Formula	Space group	System	Theory	Remark	Result
a-SiO2/a-HfO2 heterostructure with a ternary oxide interlayer of 50 cation% B and 50 cation% Yb	-	-	ML-r2SCAN	a learned potential made the glass; this method failed a lab check; the HfO2 is largely crystalline	threshold shift -0.20 V
(0 1 0) Zn3CuSr2 surface	#44	-	ML-r2SCAN	-	surface energy 0.7 J/m2
CuCdYCa3Te3S3	#8	-	ML-r2SCAN+rVV10	-	mean lattice thermal conductivity with one isotope of each element at 300 K by the Boltzmann equation in r2SCAN 1.5 W/(m K)
Sc3MnS8	#186	-	ML-r2SCAN	-	plasma frequency 1.1 eV
Na3(ClO4)(O2)	P-42m	Na and Cl on each other's sites, charge: 0	ML-r2SCAN	-	energy to exchange two nearby atoms 3.8 eV
Th2Se5	#60	W atom occupying a Th lattice site	an ML model of the study of a defect (r2SCAN, against HSE06's band edges)	further charges may be stable	defect's formation energy in mid-gap, under the growth that favours it 3.8 eV
GaHF4	P-1	(01-3) surface, from the bulk band edges	ML-r2SCAN+rVV10	-	ionization energy 11.1 eV
(1 1 -2) Sc4Ca3S8 surface	#8	-	ML-r2SCAN	-	surface energy 0.6 J/m2
Pbcm CaNb2O4(010) on P41212 TeO2(100)	-	-	ML-r2SCAN+rVV10 with HSE06 band edges	-	valence offset (film less substrate) 3.0 eV
silicon aluminum tantalum oxide glass (Al/(Si+Al+Ta) = 0.26, Ta/(Si+Al+Ta) = 0.19)	-	-	ML-HSE06	a learned potential made the glass	estimated gap with tail states 5.0 eV
FeNbO4	Pmma	-	ML-r2SCAN	-	electronic permittivity 6.3
(1 0 3) CuPaC2 surface	#129	-	ML-r2SCAN	-	surface energy 1.6 J/m2
AlRe3V2	#194	-	ML-r2SCAN	-	bulk modulus 268 GPa
TaYO4	#15	H in an interstitial position, in the growth environment that most promotes this defect	ML-r2SCAN with HSE06 band edges	further charges may be stable	formation energy with Fermi level in mid gap 1.0 eV
Nb3Pt/silicon(110) Schottky contact, with Au segregation	-	-	ML-r2SCAN	-	interface energy 0.4 J/m²
film of niobium(110) on BaAgP(10-10)	-	-	ML-r2SCAN+rVV10	this method failed a lab check	work of separation 2.1 J/m²
(2 1 1) W4TiSi3 surface	#140	-	ML-r2SCAN	-	surface energy 2.5 J/m2
Mn3GaC/silicon(001) Schottky contact	-	-	ML-r2SCAN	-	interface energy 2.2 J/m²
Zr2InN(0001) on top of AlGaN2(010) [wurtzite (10-10)]	-	-	ML-r2SCAN+rVV10 with HSE06 band edges	this method failed a lab check	electron barrier 1.7 eV
Fm-3m NbN(100) on F-43m AlSb(110)	-	-	ML-r2SCAN+rVV10	this method failed a lab check	work of separation 1.0 J/m²
(3 1 0) CrLiF6 surface	#12	-	ML-r2SCAN+U+rVV10	-	ionization energy 9.0 eV
Y6TeO12	R-3	(11-20) surface, from the bulk band edges	ML-HSE06	-	ionization energy 5.3 eV
(0 0 1) Cu3In2Mg4As3Se12 surface	#71	-	ML-r2SCAN+rVV10	-	surface energy 0.4 J/m2
1L-PdSe2 supported on platinum(111)	-	-	ML-r2SCAN+rVV10	-	unrelaxed work of separation 1.8 J/m²